Surrogate-model predictions

| formula | system | functional | result |
|---|---|---|---|
| alpha-Al₂O₃ | (Zn_Al–Coᵢ) defect complex | ML-estimated HSE06 | binding energy for E_F at midgap (positive means attraction) 0.72 eV |
| monoclinic HfO₂ | (Lu_Hf–Re_Hf) defect complex | ML-HSE06 | binding energy for Lu_Hf⁻ + Re_Hf³⁺ ⇌ (Lu_Hf-Re_Hf)²⁺ (positive means attraction) 0.74 eV |